{"formula": "monoclinic Sc8Te3S4", "sg": "C2/m, #12", "xc": "ML-r²SCAN", "resistivity times mean free path [×10⁻¹⁶ Ω m²]": 35.0}